Estimates, from a fitted model

For each compound: ML-estimated band-gap energy [electron volts]; ML-estimated static dielectric constant; ML-estimated bulk modulus [GPa]; ML-estimated shear modulus G [GPa]
Ag4MgSi2Te6 1.35, 11.2, 39.1, 13.2
Zn0.37Cu0.63La2Se4 1.79, 15.6, 58, 28.4
orthorhombic BiCdKSe3 [Cmcm, orthorhombic] 1.33, 20.4, 23.6, 13.3
Sn0.97Bi0.03Te 0.20, 168, 37.9, 21.4
K3EuH5 2.48, 8.1, 17.2, 11.6
monoclinic SeIN [P2_1/c, monoclinic] 2.07, 7.8, 12.0, 7.0
Eu(DyO2)3 3.97, 14.9, 146, 65
YAgSe2 1.86, 15.1, 54, 23.6
Os2Sr2O7 0.22, 24.4, 150, 65
Ca0.75Sr0.25Te 3.51, 10.7, 40.1, 25.2
monoclinic C2P2Au0.85Lu0.15O [C2/m, monoclinic] 2.09, 6.7, 20.3, 11.5
Ga1.75Sb0.25Se0.3 0.82, 23.6, 51, 26.6
AgYO2 3.69, 9.8, 116, 33.6
CaDy1.78Al0.22PO9 5.72, 9.7, 120, 42.8
YTlS2 2.08, 22.7, 48.5, 26.7
Rb1.99Ta2CaAg0.01Se11 1.51, 12.2, 19.9, 11.1
S0.2Mo0.8F6 4.51, 4.91, 10.8, 6.9
LiEuGeSe4 1.56, 11.9, 34.3, 15.5
ScAsTeSe2 0.80, 36.6, 36.8, 20.7
Ba0.02Mg0.98O 7.41, 10.5, 157, 119
Sm2AsHgS6 2.12, 19.1, 55, 26.3
Fe0.97Te0.08O1.92 1.98, 20.5, 207, 81
Os2SnCu2K2S8 0.91, 11.9, 35.8, 17.4
CsLa0.6Y0.4HgSe3 2.39, 14.0, 28.1, 15.1